Surrogate-model predictions

{"formula": "rock-salt magnesia", "case": "Sc-In pair (Sc_Mg–In_Mg)", "xc": "ML-DFT-HSE06", "binding energy E_b (In_Mg[+] + Sc_Mg[+] → (In_Mg-Sc_Mg)[2+], energy cost of separating the pair) [eV]": -0.47}
{"formula": "zinc-blende gallium(III) arsenide", "sg": "F-43m", "case": "Si-P pair (Si_Ga–P_Ga)", "xc": "ML-estimated DFT-HSE06", "binding energy E_b (E_F at the CBM, energy cost of separating the pair) [eV]": 0.19}
{"formula": "monoclinic zirconium dioxide", "case": "Si-Ge pair (Si_Zr–Ge_Zr)", "xc": "surrogate DFT-HSE06", "binding energy E_b (neutral pair from neutral constituents, energy cost of separating the pair) [eV]": 0.61}
{"formula": "bixbyite yttria", "case": "O-Be pair (O_i–Be_Y)", "xc": "ML-predicted DFT-HSE06", "binding energy E_b (E_F at midgap, energy cost of separating the pair) [eV]": -0.31}
{"formula": "α-quartz silicon dioxide", "sg": "P3221", "case": "Y-Sr pair (Y_Si–Sr_Si)", "xc": "ML-predicted DFT-HSE06", "binding energy E_b (Sr_Si[0] + Y_Si[-] → (Sr_Si-Y_Si)[-], energy cost of separating the pair) [eV]": 1.78}
{"formula": "beta-gallium(III) oxide", "case": "N-Ge pair (N_i–Ge_Ga)", "xc": "surrogate DFT-HSE06", "binding energy E_b (Ge_Ga[+] + N_i[2+] → (Ge_Ga-N_i)[3+], energy cost of separating the pair) [eV]": -0.93}
{"formula": "diamond (carbon)", "case": "N-Ag pair (N_C–Ag_C)", "xc": "estimated DFT-HSE06", "binding energy E_b (Ag_C[0] + N_C[+] → (Ag_C-N_C)[+], energy cost of separating the pair) [eV]": 2.92}
{"formula": "zirconium orthosilicate", "sg": "I41/amd", "case": "Nb-F pair (Nb_Zr–F_O)", "xc": "ML-estimated DFT-HSE06", "binding energy E_b (F_O[-] + Nb_Zr[-] → (F_O-Nb_Zr)[2-], energy cost of separating the pair) [eV]": 0.13}
{"formula": "antiferrodistortive STO", "case": "vacancy-Sb pair (Vac_Sr–Sb_Sr)", "xc": "ML-estimated DFT-HSE06", "binding energy E_b (Sb_Sr[+] + Vac_Sr[2-] → (Sb_Sr-Vac_Sr)[-], energy cost of separating the pair) [eV]": 0.15}
{"formula": "diamond-cubic Ge", "sg": "Fd-3m", "case": "Sb on Ge's site next to interstitial Cu", "xc": "surrogate DFT-HSE06", "binding energy E_b (Sb_Ge[+] + Cu_i[+] → (Sb_Ge-Cu_i)[2+], energy cost of separating the pair) [eV]": -0.32}
{"formula": "beta-Si3N4", "sg": "P63/m", "case": "C on Si's site next to P on N's site", "xc": "surrogate DFT-HSE06", "binding energy E_b (C_Si[2-] + P_N[2-] → (C_Si-P_N)[4-], energy cost of separating the pair) [eV]": 2.23}
{"formula": "silicon-I", "case": "Na-Pd pair (Na_i–Pd_Si)", "xc": "ML-estimated DFT-HSE06", "binding energy E_b (Pd_Si[-] + Na_i[+] + e⁻ → (Pd_Si-Na_i)[-], energy cost of separating the pair) [eV]": 0.78}
{"formula": "tetragonal stannous oxide", "case": "P-La pair (P_O–La_Sn)", "xc": "ML-DFT-HSE06", "binding energy E_b (La_Sn[+] + P_O[-] → (La_Sn-P_O)[0], energy cost of separating the pair) [eV]": 0.39}
{"formula": "monoclinic hafnia", "case": "H-Sn pair (H_i–Sn_Hf)", "xc": "estimated DFT-HSE06", "binding energy E_b (E_F at midgap, energy cost of separating the pair) [eV]": 0.1}
{"formula": "w-aluminum nitride", "case": "Ti-Sn pair (Ti_Al–Sn_Al)", "xc": "estimated DFT-HSE06", "binding energy E_b (Sn_Al[0] + Ti_Al[0] → (Sn_Al-Ti_Al)[0], energy cost of separating the pair) [eV]": 0.66}
{"formula": "CaF2", "sg": "Fm-3m", "case": "Sc on Ca's site next to interstitial Cu", "xc": "ML-DFT-HSE06", "binding energy E_b (Sc_Ca[+] + Cu_i[-] → (Sc_Ca-Cu_i)[0], energy cost of separating the pair) [eV]": 1.53}
{"formula": "zinc-blende aluminum arsenide", "sg": "F-43m", "case": "W-Ti pair (W_Al–Ti_Al)", "xc": "ML-estimated DFT-HSE06", "binding energy E_b (E_F at midgap, energy cost of separating the pair) [eV]": 0.22}
{"formula": "cubic indium(III) oxide", "case": "Li-C pair (Li_i–C_In)", "xc": "ML-DFT-HSE06", "binding energy E_b (E_F at the CBM, energy cost of separating the pair) [eV]": 0.54}
{"formula": "alpha-Al2O3", "sg": "R-3c", "case": "S on O's site next to W on Al's site", "xc": "surrogate DFT-HSE06", "binding energy E_b (S_O[0] + W_Al[+] → (S_O-W_Al)[+], energy cost of separating the pair) [eV]": 0.57}
{"formula": "HZO", "sg": "Pc", "case": "Na-Be pair (Na_Zr–Be_Zr), atomically ordered alloy", "xc": "estimated DFT-HSE06", "binding energy E_b (neutral pair from neutral constituents, energy cost of separating the pair) [eV]": 1.86}
{"formula": "wurtzite GaN", "sg": "P63mc", "case": "C on N's site next to Y on Ga's site", "xc": "ML-estimated DFT-HSE06", "binding energy E_b (C_N[-] + Y_Ga[0] → (C_N-Y_Ga)[-], energy cost of separating the pair) [eV]": -0.43}
{"formula": "2H-tungsten diselenide", "sg": "P63/mmc", "case": "Ta-As pair (Ta_W–As_Se)", "xc": "estimated DFT-HSE06", "binding energy E_b (As_Se[0] + Ta_W[-] → (As_Se-Ta_W)[-], energy cost of separating the pair) [eV]": -0.1}
{"formula": "molybdenite (molybdenum disulphide)", "sg": "P63/mmc", "case": "C-Cl pair (C_i–Cl_S)", "xc": "surrogate DFT-HSE06", "binding energy E_b (Cl_S[+] + C_i[+] → (Cl_S-C_i)[2+], energy cost of separating the pair) [eV]": -0.15}
{"formula": "boron nitride", "sg": "F-43m", "case": "Zr-Ca pair (Zr_B–Ca_B)", "xc": "ML-estimated DFT-HSE06", "binding energy E_b (neutral pair from neutral constituents, energy cost of separating the pair) [eV]": 4.71}